As2 Fr5 Sb1 Sn1 [Pnma] was studied in ML-HSE06, where its predicted lowest direct bandgap equals 1.07 eV. Within ML-r2SCAN+rVV10 shifted to the HSE06 gap, Au1 Cs1 P2 Rb4 [P6_3/mmc] is found to have a refractive index in the long-wavelength limit of 2.47. Zr4CSe5 [P21/c] was studied in ML-r²SCAN, where its elastic modulus c11 equals 127 GPa. orthorhombic BaCu2S2 (001) covered by hexagonal Co (0001) was studied in ML-r2SCAN+rVV10, where its interfacial dipole energy equals 0.12 eV. Ga1 Ni1 Ti2 V2 [Cmmm] was studied in ML-r²SCAN, where its total DOS at the Fermi energy calculated with SOC equals 0.80 per eV per atom. Within ML-r²SCAN, As1 Ga2 Sb1 [R3m] is found to have a predicted lowest direct bandgap of 0.17 eV. full-Heusler Co2FeAl (110) covered by cubic HfC (100) was studied in ML-r2SCAN+rVV10, where its CPD equals -0.62 eV. Within ML-r2SCAN+rVV10, K1 La1 Mg1 S3 [Pnma] is found to have a maximum phonon gap width Δω_max of 24 1/cm. Within ML-r²SCAN, Cu2 In4 La3 [C2/m] is found to have an ε2^inter(3 eV) of 11.6. Ca2SbBr [R-3m] was studied in ML-r2SCAN+rVV10 shifted to the HSE06 gap, where its zero-frequency electronic birefringence Δn(0) equals 0.069. O1 Sb2 Sr3 Zn1 [I4mm] was studied in ML-r2SCAN + spin-orbit coupling, where its conduction-band spin splitting equals 0.0 meV. Mn2 O5 Zn1 [P-1] was studied in ML-r²SCAN, where its V/N equals 10.4 Å3/atom. Ag3 Fe1 S8 [R-3] was studied in ML-r²SCAN, where its longitudinal sound velocity equals 4.87 km s⁻¹. Within ML-r²SCAN, In2 Mg1 Pt3 Y1 [Fmm2] is found to have a ρλ product along the least favorable axis of 26.0 ×10⁻¹⁶ Ω m². Bi1 Mn1 O6 Se1 [Cc] was studied in ML-r2SCAN+U, where its elastic modulus c44 equals 56.0 GPa. P-3m1 Sc2C(01-11) on Pnma BaH2(100) was studied in ML-r2SCAN+rVV10, where its interfacial dipole energy equals 0.49 eV. Within ML-r²SCAN, Sr4MgGa2 [R-3m] is found to have a reflectance at a wavelength of 450 nm of 52.6 %. Within ML-r²SCAN, Al3 Re1 [Pm-3m] is found to have a mean imaginary dielectric constant ε₂ due to interband transitions at wavelengths of 800 to 2500 nm of 20.8. Ge1 In2 O6 Zn1 [R3] was studied in ML-r²SCAN, where its universal anisotropy index A^U equals 0.92. Co5 Pd2 Ru1 Y2 Zr2 [F-43m] was studied in ML-PBEsol, where its density of states at the Fermi level equals 0.83 per eV per atom. Within ML-r²SCAN, Ba2Sc6Ga3 [P-62m] is found to have a reflectance at a wavelength of 633 nm of 50.4 %. As1 Au1 Zn1 [F-43m] was studied in ML-r²SCAN, where its ε2^inter(3 eV) equals 16.8. Within ML-r²SCAN, Co1 Cu2 Sc4 Zn1 [R-3m] is found to have an rms Fermi velocity ⟨v_F²⟩^(1/2) of 3.78 ×10⁵ m/s. Within ML-HSE06, a native praseodymium interstitial in Cl1 O1 Pr1 [P4/nmm] (remark: further charges may be stable; 4f levels left out) is found to have a (0/-) defect level below the bottom of the conduction band of 0.71 eV.